MgGa2Po4 (I-4), at 300 K by ML-r²SCAN+rVV10 -> wavenumber below which vibrational modes carry 90% of the heat current 50.7 1/cm
Cr4GaLaNa2O8 (P21/m, No. 11), at 300 K by ML-r²SCAN+U -> wavenumber below which vibrational modes carry 90% of the heat current 293 1/cm
GeLa2O6Sr (R-3, No. 148), at 300 K by ML-r2SCAN -> wavenumber below which vibrational modes carry 90% of the heat current 327 1/cm
GdI7Ra2 (P21/c, No. 14), at 300 K by ML-r²SCAN+rVV10 -> wavenumber below which vibrational modes carry 90% of the heat current 71.8 1/cm